formula  symmetry  theory  lowest photon energy with direct absorption coefficient α_dir ≥ 10 μm⁻¹ [eV]
Al₂CoO₄(SeO₃)₂  No. 62  ML-r²SCAN shifted to the HSE06 gap  6.10